Read every value below as a machine-learned estimate of what the stated method would give, not as a calculation or measurement. Some random noise has been added.

The value we adopt for the surrogate r2SCAN+rVV10 impurity-modified work of separation of Ir(111) on B-ended TiB2(0001) (aluminium diboride structure) with Al at 0.22 monolayer coverage trapped beneath the film (remark: this method has passed no lab check, and failed one on pairs that react) is 2.90 J/m².
For Tl(0001)/Ti-ended Ti2AlC(0001) (211 MAX structure) with Cl impurities at 6.9e14 cm⁻² between film and substrate (remark: this method has passed no lab check, and failed one on pairs that react), the surrogate r2SCAN+rVV10 interfacial work of separation (both surfaces relaxed, impurity retained by the one that binds it more strongly) is 0.72 J/m².
Question: For Ir(111) in contact with quartz-type GeO2(0001) across an interface containing 0.15 ML of N (remark: not checked against measurements), what is the relaxed separation work (lower of the values for leaving the impurity on the film or on the substrate) in surrogate r2SCAN? Answer: about 0.02 J/m².
The surrogate r2SCAN+rVV10 result for the relaxed interfacial work of separation of the Ag(111)/Sr-ended orthorhombic perovskite-type SrHfO3(010) junction incorporating H at a coverage of 2/3 ML (remark: this method failed a lab check: a work of adhesion's change between two substrates) is 0.93 J/m2.
The table lists the surrogate r2SCAN separation energy per unit area (after relaxation, impurity kept on the side that minimizes the energy) for In(101) deposited over H at 5.3 atoms per nm² on MoB2(10-14) (rhombohedral MoB2 structure) (remark: not checked against measurements) as 0.65 J/m2.
Question: For Ta(110)/BaO-ended BaTiO3(001) (cubic perovskite structure) with a sheet density of 6.3e14 H atoms per cm² between film and substrate (remark: not checked against measurements), what is the separation energy per unit area (after relaxation, impurity kept on the side that minimizes the energy) in surrogate r2SCAN? Answer: 0.7 J/m².
For the work of separation after relaxation of a layer of TiN(001) on a substrate of CrB-type VB(111) with 2.9e14 atoms/cm² of F sandwiched between them (remark: not checked against measurements), surrogate r2SCAN yields 0.76 J/m2.
Surrogate r2SCAN predicts the work of separation after relaxation for the Au(111)-on-O-ended PtCoO2(0001) (delafossite structure) interface carrying an amount of Zr equivalent to 0.86 ML (remark: not checked against measurements) to be 4.0 J/m².
Here the relaxed work of separation (cost per unit area of detaching the film, with the impurity on the more favourable face) for an overlayer of Al(001) on rock salt-type LiF(001) with 5.6 atoms/nm² of Mg at the buried interface (remark: not checked against measurements) is given by surrogate r2SCAN as 0.4 J/m².
The short answer is that the surrogate r2SCAN work of separation (relaxed, with the impurity staying on whichever surface gives the lower energy) for a layer of Y(0001) on a substrate of rock salt-type HfC(001) with 10.3 H atoms per square nanometre sandwiched between them (remark: not checked against measurements) is about 2.4 J/m2.
For reference, the surrogate r2SCAN relaxed work of adhesion for the NiAl(110)-on-fluorite-type NiSi2(110) interface carrying 9.8e14 atoms/cm² of Al (remark: not checked against measurements) is 2.0 J/m2.
Within surrogate r2SCAN+rVV10, the relaxed film-substrate work of separation for the interface between Pt(111) and rhombohedral trifluoride-type AlF3(01-12) containing 2.8 Cr atoms per square nanometre (remark: this method failed a lab check: a work of adhesion's change between two substrates) comes to 0.43 J/m2.
The relaxed separation energy per unit area that surrogate r2SCAN+rVV10 assigns to Pt(111) bonded to B-ended aluminium diboride-type TiB2(0001) with 9.0e14 H atoms per square centimetre in between (remark: this method has passed no lab check, and failed one on pairs that react) is 1.6 J/m2.
The entry for an interface holding B impurities at 9.2e14 cm⁻² between NiAl(110) and VSi-ended A15-type V3Si(001) (remark: this method has passed no lab check, and failed one on pairs that react) records the surrogate r2SCAN+rVV10 interfacial work of separation (both surfaces relaxed, impurity retained by the one that binds it more strongly) as about 3.9 J/m².
